# Surrogate-model predictions for possibly hypothetical materials (not calculations)

Crystal & Symmetry & Method & Remark & Predicted VBM–CBM gap [eV] \\
\hline
Y$_2$Bi$_6$Sb$_4$Ru$_3$I$_6$ & Pc, #7 & ML-HSE06 & - & 0.89 \\
Si$_2$As$_2$P$_2$Pt & P$\bar{1}$, #2 & ML-HSE06 & - & 0.94 \\
Fr2SbAsP2S9 & P21/c & ML-G0W0 with spin-orbit coupling & - & 3.46 \\
Sc$_6$Se$_5$ & C2/m, #12 & ML-HSE06 & - & 0.00 \\
Ba2FeZrO6 & Pmma & ML-HSE06 & - & 0.33 \\
Ga$_3$AsTeSe$_2$ & Pm, #6 & ML-HSE06 & - & 1.19 \\
C$_{16}$At$_8$BrClF$_3$NO & P$\bar{1}$, #2 & ML-HSE06 & - & 2.15 \\
Ag2AcTe3 & Cmcm & ML-HSE06 & - & 0.00 \\
Sr2Pd3As4 & Fmmm & ML-HSE06 & - & 0.00 \\
Li2ScInC4N8 & P-1 & ML-HSE06 & - & 4.06 \\
GeSi$_2$Se$_6$ & Ibam, #72 & ML-DD-RSH-CAM with spin-orbit coupling & - & 2.65 \\
Zn$_2$SnGeN$_4$ & Pmn2$_1$, #31 & ML-HSE06 & - & 1.92 \\
Sr$_3$P$_{14}$ & P2$_1$/c, #14 & ML-HSE06 & - & 2.53 \\
BAlP$_2$ & P$\bar{4}$m2, #115 & ML-G0W0 with spin-orbit coupling & - & 1.51 \\
Nd5Hf3N8 & R-3m & ML-HSEsol & 4f levels left out & 0.00 \\
bismuth tribromide (BiBr$_3$) & R$\bar{3}$c, #167 & ML-G0W0 with spin-orbit coupling & - & 2.87 \\